Compound  Symmetry  Theory  r2SCAN high-frequency relative permittivity
V2O3(SO4)2  C2/c  ML-r2SCAN meta-GGA  3.9